Rough figures, taken from calculations and perturbed at random

Compound; Symmetry; Case; Method; Remark; Result
β-Si3N4; -; silicon-on-nitrogen antisite defect paired with a hafnium-for-silicon substitution; approximate hybrid DFT (HSE06); "Hf_Si–Si_N(+4) may not be converged; Hf_Si–Si_N(+3) may not be converged"; ε(4+/3+) − E_v 0.75 eV
monoclinic HfO2; -; lanthanum-for-hafnium substitution paired with an indium-for-hafnium substitution; approximate hybrid DFT (HSE06); "the host may rearrange around In_Hf–La_Hf(+2); the host may rearrange around In_Hf(+1); the host may rearrange around La_Hf(+2)"; binding energy E_b (energy cost of separating the pair) for Fermi level at the host's own trapped hole's level 0.7 eV
ordered Hf0.5Zr0.5O2; Pc; aluminum-for-hafnium substitution paired with an aluminum-for-hafnium substitution, modeled as an ordered alloy; approximate hybrid DFT (HSE06); the host may rearrange around Al_Hf–Al_Hf(0); ε(0/2−) − E_v 1.81 eV
monoclinic ZrO2; -; v_Zr-mediated Si_Zr diffusion, charge state -4; approximate hybrid DFT (HSE06); -; migration barrier in the (0 1 -1) plane 4.39 eV
α-Al2O3; -; fluorine-for-oxygen substitution paired with a fluorine-for-oxygen substitution; approximate hybrid DFT (HSE06); -; binding energy E_b (energy cost of separating the pair) for F_O¹⁻ + F_O¹⁻ ⇌ (F_O–F_O)²⁻ 0.88 eV
β-Ga2O3; C2/m; C on O's site next to Fe on Ga's site; approximate hybrid DFT (HSE06); "the host may rearrange around C_O–Fe_Ga(+6); C_O–Fe_Ga(+6) may not be converged; C_O(+5) may not be converged"; binding energy E_b (energy cost of separating the pair) for C_O⁵⁺ + Fe_Ga¹⁺ ⇌ (C_O–Fe_Ga)⁶⁺ 2.52 eV
4H-SiC; -; titanium-for-silicon substitution paired with an aluminum-for-silicon substitution; approximate hybrid DFT (HSE06); a level of Al_Si(0) may be missing; binding energy E_b (energy cost of separating the pair) for neutral defects -0.01 eV
Si; -; bismuth–vacancy pair; approximate hybrid DFT (HSE06); -; E_c − ε(1+/0) 0.64 eV
GaN; -; sulfur-for-nitrogen substitution paired with an indium-for-gallium substitution; approximate hybrid DFT (HSE06); -; binding energy E_b (energy cost of separating the pair) for Fermi level at the valence band maximum 0.01 eV
low quartz (SiO2); -; nitrogen-for-oxygen substitution paired with a hafnium-for-silicon substitution; approximate hybrid DFT (HSE06); -; binding energy E_b (energy cost of separating the pair) for Hf_Si⁰ + N_O¹⁻ ⇌ (Hf_Si–N_O)¹⁻ 0.02 eV
MgO; -; interstitial germanium (Ge_i) diffusion, charge state +2; approximate hybrid DFT (HSE06); -; three-dimensional migration energy 1.24 eV
Ge; -; interstitial boron (B_i) diffusion, charge state +1; approximate DFT (r2SCAN); -; three-dimensional migration energy 0.32 eV